Crystal, Symmetry, System, Functional, Remark, Result
TiAgZn4, "Imm2, orthorhombic", -, ML-r²SCAN, -, formation energy per atom -0.10 eV/atom
body-centered cubic Nb, -, single hafnium impurity atom, ML-r²SCAN, -, enthalpy of dissolution of the solute from its elemental form 0.28 eV
Eu(TeO3)Cl, "Pnma, orthorhombic", -, ML-HSE, -, ε_inf 3.35
BiGa2Fe(BO3)4, "C2, monoclinic", "(Fe_Ga + Ga_Fe) defect complex, charge: 0", ML-r²SCAN, -, antisite pair formation energy (nearby sites) 0.37 eV
CaPt2Sn, "P63/mmc, hexagonal", -, ML-r²SCAN, -, formation energy per atom -0.85 eV/atom
"Si0.96875Sn0.03125–MgS heterointerface, strained to Si0.5Ge0.5 (001)", -, -, ML-HSE06 + SOC, this method failed a lab check, valence-band edge of the first layer above that of the second layer 2.23 eV
Li2Ga7, "R3m, rhombohedral", -, ML-HSE, -, ε(0) 30.7
"MoC(10-11) contact on InI(111), fit 3", -, -, ML-r²SCAN+rVV10 with HSE06 band edges, this method failed a lab check, n-type Schottky barrier height 0.58 eV
MgAu2Ga2, Pmmn, (101) surface, ML-r²SCAN, -, E_surf 0.84 J/m^2
Sr2Cl3F13, "P-1, triclinic", -, ML-PBE0, -, ε(0) 7.0
NpCo, P2/c, "Co migration by the vacancy mechanism, path: the easiest", ML-r²SCAN on a learned potential's paths, -, migration energy 0.93 eV
glassy Ga4Ge10Te86 (at.%), -, -, ML-r²SCAN with HSE06's shift, a learned potential made the glass; this method failed a lab check, predicted Tauc optical gap 0.57 eV
amorphous Ge34S66, -, -, an ML model of a learned potential, -, density ρ 2.51 g cm⁻³
ZrC(100) contact to 1L-GaTe, -, -, ML-r²SCAN+rVV10, -, unrelaxed separation energy per unit area 0.44 J/m^2
amorphous As54Sn38Ga8 oxide, -, -, ML-r²SCAN+rVV10, a learned potential made the glass, density ρ 5.02 g cm⁻³
UFeC2, "P4/nmm, tetragonal", -, ML-PBEsol + SOC, -, intrinsic resistivity at 300 K 67 μΩ-cm
CsBa3Cr3OsO11, "P312, trigonal", -, ML-r²SCAN+U and HSE06, -, ε(0) 15.2
crystalline HfZr on an Al2O3 substrate, -, -, ML-r²SCAN, a learned potential made the glass; this method failed a lab check, effective metal work function 3.63 eV
B in the W matrix (T = 850 K), -, -, ML-r²SCAN, -, grain boundary segregation free energy -3.39 eV
bilayer AlGeTe3, -, -, ML-r²SCAN+rVV10, this method failed a lab check, work of separation W_sep 0.249 J/m^2
ScBe2Al3C4, "I-4, tetragonal", -, ML-r²SCAN, -, electronic dielectric permittivity εel (r2SCAN meta-GGA) 8.7
Al5Si4N7O, Pmm2, (010) surface, ML-r²SCAN, -, E_ads of NH3 (r2SCAN) -1.60 eV
La2Ta6Ti3ZnO25, "C2, monoclinic", -, ML-r²SCAN, -, average electron effective mass 2.38 mₑ
Ge3As2Se3, "P21, monoclinic", "V_As[0], As-rich growth conditions", ML-r²SCAN+rVV10, -, defect formation energy 1.69 eV